Machine-learning estimates for possibly hypothetical materials (not calculations):

compound, symmetry, case, method, result
CuSi, P63/mmc, (11-22) surface, ML-RPBE, adsorption energy of OH by RPBE -0.55 eV
Zr3Sb8Si5, R-3m, (0001) facet, ML-RPBE, adsorption energy of N by RPBE 0.60 eV
BiSb3, P21/m, (110) surface, an ML model of the study of adsorption in HSE06 (starting from r2SCAN's structures), adsorption energy of CO by HSE06 -0.05 eV
ScIrGe (scandium iridium germanide), P4/nmm, (001) facet, ML-RPBE, adsorption energy of C by RPBE 3.13 eV
Co3Ga3O8 (cobalt gallium oxide), R-3m, (10-14) facet, an ML model of the study of adsorption in HSE06 (starting from r2SCAN's structures), adsorption energy of O by HSE06 1.87 eV
ZnRuAs, Ima2, (110) surface, ML-RPBE, adsorption energy of C by RPBE 2.96 eV
Cs2LiAs7 (cesium lithium arsenide), R3m, (0001) facet, an ML model of the study of adsorption in HSE06 (starting from r2SCAN's structures), adsorption energy of S by HSE06 0.06 eV
Hf2ZrOs6N3, Imma, (011) surface, ML-RPBE, adsorption energy of OH by RPBE -1.18 eV
intermetallic PdCo4, I4/m, (110) facet, ML-RPBE, adsorption energy of Cl by RPBE -1.13 eV
CoAuSn2, P-3m1, (10-10) surface, ML-RPBE, adsorption energy of H by RPBE -0.14 eV
intermetallic Nb2MoZn, Fm-3m, (110) facet, an ML model of the study of adsorption in HSE06+D4 (starting from r2SCAN's structures), adsorption energy of S by HSE06+D4 -3.46 eV
Zr2Re3Si, P63/mmc, (0001) surface, ML-RPBE, adsorption energy of N by RPBE -1.30 eV
Tb2Nd3Ga4Cu10Hg6, Amm2, (013) facet, an ML model of the study of adsorption in HSE06+D4 (starting from r2SCAN's structures), adsorption energy of S by HSE06+D4 -2.63 eV
Ni16Pt3Au12, Pm, (10-1) surface, ML-RPBE, adsorption energy of CO by RPBE -1.33 eV
ZrTa3Si (zirconium tantalum silicide), Pmn21, (010) facet, ML-RPBE, adsorption energy of OH by RPBE -1.90 eV
intermetallic Pd7Bi8, P-3m1, (01-11) facet, ML-RPBE, adsorption energy of C by RPBE 4.20 eV